Machine-learning estimates, not calculations

AlN (space group P63mc), Te_N–V_N complex, q = 0, wurtzite by ML-predicted r2SCAN -> migration barrier 5.25 eV
HfO2, S substituting O and migrating via a O vacancy with charge -2, monoclinic by estimated r2SCAN -> diffusion barrier 3.35 eV
SiC (space group P63mc), Mo on the Si site paired with a Si vacancy in the +2 charge state, 4H by ML-r2SCAN -> energy barrier for diffusion (excluding formation) 5.47 eV
diamond cubic Si (space group Fd-3m), complex of Bi at a Si site and a Cu atom occupying a Si site by ML-estimated HSE06 -> binding energy (Fermi level at mid-gap) 0.92 eV
sinoite (Si2N2O), pair made of vanadium in an interstitial position and Cu in an interstitial position by surrogate HSE06 hybrid DFT (remark: shallow levels aren't counted) -> trap level E_t − E_v (4+/3+) 0.18 eV
α-Al2O3 (space group R-3c), Be on Al's site next to interstitial Mn by estimated HSE06 -> Fermi-level-dependent binding energy at the conduction band's bottom 0.13 eV
rutile TiO2, substitutional Re on the Ti sublattice paired with a Cr atom at an interstitial site by ML-predicted HSE06 (remark: shallow levels aren't counted) -> +4/+3 level relative to the VBM 2.1 eV
fluorite CaF2, nearest-neighbor pair of a F_i interstitial and a C interstitial by estimated HSE06 -> fixed-charge binding energy (q = -1) 0.42 eV
h-BN (space group P63/mmc), complex of C replacing a B atom and a K_B substitution by ML-HSE06 -> binding energy with the Fermi level at the valence band's top -0.33 eV
cubic CdTe, C atom occupying a Cd site next to a Mn atom at an interstitial site by ML-estimated HSE06 (remark: shallow levels aren't counted) -> transition level above valence band (+1/0) 1.27 eV
SnO2 (space group P42/mnm), In on interstitial sites, q = +1, rutile by ML-predicted HSE06 -> rate-limiting migration barrier 0.63 eV
CuAu-I ordered InGaAs2 (space group P-4m2), P-on-Ga substitution with Si at a site normally held by Ga as its nearest neighbour, an ordered alloy by estimated HSE06 -> binding energy for E_F pinned at mid-gap -0.31 eV
zinc-blende GaP, Be on Ga's site next to K on Ga's site by ML-predicted HSE06 (remark: shallow levels aren't counted) -> E_C − ε(-2/-3) 0.85 eV
bixbyite Sc2O3, Zn on Sc's site next to a vacancy of O by surrogate HSE06 (remark: shallow levels aren't counted) -> -2/-3 level, VBM-referenced 5.59 eV
HfZrO4 (space group Pc), Ag_Zr-Ta_Hf complex, an ordered alloy by estimated HSE06 -> complex binding energy for total charge -1 0.53 eV
fluorite CeO2, complex of Zr at a site normally held by Ce and one C atom in place of a host O atom at nearest-neighbour separation by estimated HSE06 (remark: shallow levels aren't counted) -> E(-1/-2) − E_VBM 2.84 eV
wurtzite GaN, first-neighbour pair formed by the Ga vacancy and one Na atom in an interstitial position by ML-estimated HSE06 -> binding energy evaluated at the valence band's top 0.29 eV
β-Si3N4 (space group P63/m), S_N-Fe_i pair by estimated HSE06 -> fixed-charge binding energy for S_N(-1) + Fe_i(0) → S_N–Fe_i(-1) 1.16 eV
InGaZnO4 (space group P2/m), As replacing a Ga atom next to substitutional Cd on the Zn sublattice, an ordered alloy by ML-estimated HSE06 -> neutral complex dissociation energy 0.12 eV
alpha-quartz SiO2 (space group P3221), complex of B replacing a Si atom and a Te atom occupying an O site by ML-predicted HSE06 (remark: shallow levels aren't counted) -> 0/-1 transition level relative to the CBM (downward) 3.82 eV
hexagonal La2O3, sulfur in place of one oxygen atom next to a sodium atom at an interstitial site by ML-estimated HSE06 (remark: shallow levels aren't counted) -> +3/+1 thermodynamic level (from VBM) 1.92 eV
bixbyite Y2O3, nearest-neighbour pair of a vacant Y site and a single Be atom replacing Y by surrogate HSE06 (remark: shallow levels aren't counted) -> (-1/-2) level measured from the valence band maximum 2.05 eV
monoclinic ZrO2, single Ba atom replacing Zr next to the Cr_i defect by estimated HSE06 (remark: shallow levels aren't counted) -> charge transition level (+3/+1) below the conduction band minimum 4.34 eV
rhombohedral LaAlO3, N on interstitial sites [-3] by surrogate r2SCAN -> migration enthalpy 1.62 eV
zinc-blende AlAs (space group F-43m), Te substituting for As adjacent to an interstitial K atom by estimated HSE06 (remark: shallow levels aren't counted) -> +2/0 level relative to the VBM 1.98 eV
Cu2O (space group Pn-3m), La on Cu's site next to Na on Cu's site by estimated HSE06 (remark: shallow levels aren't counted) -> ε(+2/+1) − E_V 1.34 eV
In2O3 (space group Ia-3), interstitial C atom carrying total charge +4, bixbyite by ML-estimated r2SCAN -> energy barrier for diffusion (excluding formation) 1.76 eV
rutile GeO2 (space group P42/mnm), C at an interstitial site as a nearest neighbour of one Mg atom in place of a host Ge atom by ML-estimated HSE06 (remark: shallow levels aren't counted) -> energy of the 0/-1 transition above the valence band top 3.12 eV
zinc-blende ZnS, Ta_int(+1) by ML-r2SCAN -> migration enthalpy 1.08 eV
zinc-blende GaSb (space group F-43m), nearest-neighbor pair of a V_Ga vacancy and magnesium in place of one gallium atom by ML-predicted HSE06 -> energy gain upon Mg_Ga(-1) + v_Ga(-2) → Mg_Ga–v_Ga(-3) -0.21 eV
hafnon, HfSiO4, interstitially diffusing Co with charge +3 by estimated HSE06 -> migration barrier 0.94 eV
TaN, Se substituting N and migrating via a N vacancy, WC-type by ML-estimated r2SCAN -> migration energy 5.15 eV